ML estimates (not simulated directly)

We ran ML-r²SCAN+U shifted to the HSE06 gap on RuGdS3 in #12 and found that its α_dir(589 nm) is 23.0 per μm.

When K2ZnWS4 in #70 is calculated with ML-r²SCAN+rVV10 shifted to the HSE06 gap, the α_dir(589 nm) is 2.6 per μm.

When Rb2Pa2O5F2 in I4/mmm is calculated with ML-r²SCAN shifted to the HSE06 gap with spin–orbit coupling, the α_dir(589 nm) is 0.0 per μm.

When Cs2TlH3Br6 in P-4 is calculated with ML-r²SCAN+rVV10 shifted to the HSE06 gap, the α_dir(589 nm) is 0.0 per μm.